Rough figures, taken from calculations and perturbed at random.

We consider Ge on Zr's site next to Nb on Zr's site in monoclinic ZrO2 (P21/c), for which the approximate HSE06 hybrid DFT (-3/-2) CTL above the VBM is about 4.42 eV.
The (0/+1) CTL above the VBM that approximate HSE06 hybrid DFT assigns to B_Si-La_Hf in hafnium orthosilicate (HfSiO4) (I41/amd) (remark: the host may rearrange around B_Si–La_Hf(+1)) is about 0.36 eV.
This section concerns SnS on GaTe, whose conduction band offset (SnS relative to GaTe) in approximate r2SCAN+rVV10 with HSE06 band edges is 0.80 eV.
What does approximate HSE06 hybrid DFT give for the acceptor ionization energy (-1/0) of V_O-H_i in cubic scandia (remark: the atom fills the vacancy)? about 5.2 eV.
Within approximate HSE06 hybrid DFT, the valence band offset (Ge relative to Si) for the junction formed by a layer of Ge on (110)-oriented Si comes to about 1.0 eV.
Our approximate r2SCAN+rVV10 with HSE06 band edges estimate of the conduction band offset (Sb2Te3 relative to ZrNCl) for a Sb2Te3/ZrNCl van der Waals heterostructure is about 0.2 eV.
Checked the approximate r2SCAN meta-GGA ΔE_seg (In0.5Ga0.5As bulk → interface) for C_As or C_P at the In0.5Ga0.5As/InP(001) interface (areal density 0.72 × 10¹⁴ cm⁻²) and got about 0.1 eV.
Estimated donor ionization energy (0/+1) for Hf_Al-Mg_Al in w-aluminum nitride (approximate HSE06 hybrid DFT): 5.10 eV.
Result for P63/mmc Ti(0001) on R-3m CaGa2As2(10-14) (remark: this method failed a lab check: a barrier's change between two metals on one substrate), approximate r2SCAN+rVV10 with HSE06 band edges level, φ_Bn: about 0.3 eV.
Within approximate r2SCAN meta-GGA, the migration barrier for 3D percolation for Ge migration by the interstitial mechanism in SiC (F-43m, 3C, charge 0) comes to about 1.4 eV.
Applied to Be_Ga or Be_In at the In0.25Ga0.75As/GaAs(001) interface (areal density 1.56 × 10¹⁴ cm⁻²), approximate r2SCAN meta-GGA gives the ΔE_seg (In0.25Ga0.75As bulk → interface) as 0.1 eV.
Approximate HSE06 hybrid DFT metastable (+2/+3) CTL above the VBM for N_O-H_i in m-zirconium dioxide: about 0.46 eV.
Going by approximate HSE06 hybrid DFT, the total energy with the impurity replacing Ga in the first atomic layer of Al0.5Ga0.5As minus that with it at the main interface site for Fe_Al or Fe_Ga at the Al0.5Ga0.5As/GaAs(001) interface (areal density 1.56 × 10¹⁴ cm⁻²) should be about 0.01 eV.
Modelling antimony occupying germanium or silicon sites at the interface of silicon grown on (001)-oriented Si0.75Ge0.25 (areal density 1.66 × 10¹⁴ cm⁻²) (remark: the alloy is an ordered stand-in) with approximate r2SCAN meta-GGA, one finds that the energy at the Si site in the sixth atomic layer of Si0.75Ge0.25 relative to the main interface site is about 0.04 eV.
